# Output of a DFT surrogate for real and hypothetical materials

ML-r2SCAN, quasi-harmonic to first order gives CsNa3Li12Si4O16 (I4/m) a direction-averaged linear expansion coefficient αL(300 K) computed with the r2SCAN functional of 18.6 ppm/K.

ML-r²SCAN gives Al18Ta2Zn3 (Fd-3m) an average linear thermal expansion coefficient at 300 K of 13.4 ppm/K.

ML-r2SCAN, quasi-harmonic to first order gives MgGeF6 (R-3) a direction-averaged linear expansion coefficient αL(300 K) computed with the r2SCAN functional of 22.9 ppm/K.

ML-r2SCAN, quasi-harmonic to first order predicts that Ir2Mo3O12 (C2) has a direction-averaged linear expansion coefficient αL(300 K) computed with the r2SCAN functional of 3.6 ppm/K.

ML-r²SCAN predicts that AlCoCuV (F-43m) has an average linear thermal expansion coefficient at 300 K of 10.0 ppm/K.

ML-r²SCAN gives Lu4Ti3O12 (R-3) an average linear thermal expansion coefficient at 300 K of 8.5 ppm/K.

ML-r2SCAN, quasi-harmonic to first order gives La3TlC (Pm-3m) a direction-averaged linear expansion coefficient αL(300 K) computed with the r2SCAN functional of 8.9 ppm/K.

ML-r2SCAN, quasi-harmonic to first order gives B4Co4Na (P42/n) a direction-averaged linear expansion coefficient αL(300 K) computed with the r2SCAN functional of 8.5 ppm/K.

ML-r2SCAN+rVV10, quasi-harmonic to first order predicts that Cu2Dy2O3Sr2Te3 (Cmcm) has a direction-averaged linear expansion coefficient αL(300 K) computed with the r2SCAN functional of 14.4 ppm/K.

ML-r²SCAN predicts that Al7N9SbY (Pm) has an average linear thermal expansion coefficient at 300 K of 3.8 ppm/K.

ML-r²SCAN gives MnFe3 (Imm2) an average linear thermal expansion coefficient at 300 K of 13.2 ppm/K.

ML-r2SCAN, quasi-harmonic to first order predicts that Sc4Fe6Co14H5 (Amm2) has a direction-averaged linear expansion coefficient αL(300 K) computed with the r2SCAN functional of 10.7 ppm/K.

ML-r2SCAN, quasi-harmonic to first order gives Ca2TeSe (R-3m) a direction-averaged linear expansion coefficient αL(300 K) computed with the r2SCAN functional of 14.5 ppm/K.

ML-r2SCAN, quasi-harmonic to first order gives Ti3Nb2V7W15 (P-4m2) a direction-averaged linear expansion coefficient αL(300 K) computed with the r2SCAN functional of 5.4 ppm/K.

ML-r2SCAN, quasi-harmonic to first order gives FeNi4Y (Pbam) a direction-averaged linear expansion coefficient αL(300 K) computed with the r2SCAN functional of 11.2 ppm/K.

ML-r2SCAN, quasi-harmonic to first order gives TaTi2RuRh2 (P63/mcm) a direction-averaged linear expansion coefficient αL(300 K) computed with the r2SCAN functional of 7.8 ppm/K.